Output of a DFT surrogate (not first-principles results):

Q: What does ML-r²SCAN+U give for the (510) surface of CuZn4O5 (Pnnm)?
A: The ionization potential is 5.45 eV.